Machine-learning estimates, not calculations

ML-predicted HSE06 run on 4H-SiC, single N interstitial and one Be atom in place of a host Si atom on neighbouring sites (remark: shallow levels aren't counted) finished: -1/-2 level relative to the VBM = 2.58 eV
ML-predicted HSE06 run on α-quartz SiO2 [P3221], extra Cu atom between lattice sites adjacent to Sc occupying one Si site (remark: shallow levels aren't counted) finished: ε(0/-2) − E_V = 6.69 eV
estimated HSE06 run on rutile SnO2 [P42/mnm], carbon in place of one oxygen atom paired with a potassium atom at an interstitial site (remark: shallow levels aren't counted) finished: +5/+3 level relative to the VBM = 1.13 eV
surrogate HSE06 run on α-Al2O3 [R-3c], nearest-neighbor pair of substitutional fluorine on the oxygen sublattice and silver replacing an aluminum atom (remark: shallow levels aren't counted) finished: position of the +2/+1 level above the VBM = 0.07 eV
surrogate HSE06 run on β-Ga2O3 [C2/m], single K atom replacing Ga paired with Ti occupying one Ga site at nearest-neighbour distance (remark: shallow levels aren't counted) finished: transition level above valence band (+2/+1) = 0.33 eV
ML-estimated HSE06 run on 2H-MoS2 [P63/mmc], Mg substituting for Mo as a nearest neighbour of the O_i defect (remark: shallow levels aren't counted) finished: 0/-1 level relative to the VBM = 0.54 eV
ML-predicted HSE06 run on monoclinic ZrO2 [P21/c], substitutional In on the Zr site and substitutional Sc on the Zr site side by side (remark: shallow levels aren't counted) finished: energy of the 0/-2 transition above the valence band top = 1.17 eV
ML-HSE06 run on wurtzite GaN [P63mc], interstitial N atom paired with the C-on-N substitution at nearest-neighbour distance (remark: shallow levels aren't counted) finished: +4/+3 charge-state transition energy above the VBM = 0.33 eV
surrogate HSE06 run on HfZrO4 [Pc], calcium in place of one zirconium atom paired with tungsten in place of one hafnium atom, an ordered alloy (remark: shallow levels aren't counted) finished: ε(-1/-2) above the valence band maximum = 3.87 eV
ML-estimated HSE06 run on bulk 2H-WS2, C atom at an interstitial site beside Te substituting for S (remark: shallow levels aren't counted) finished: +2/+1 level relative to the VBM = 0.43 eV
ML-estimated HSE06 run on diamond-cubic Ge [Fd-3m], Li interstitial adjacent to one P atom in place of a host Ge atom (remark: shallow levels aren't counted) finished: position of the +2/0 level above the VBM = 0.55 eV
ML-predicted HSE06 run on bixbyite In2O3, Be at a site normally held by In in the first coordination shell of substitutional Mg on the In site (remark: shallow levels aren't counted) finished: transition level above valence band (+1/0) = 0.84 eV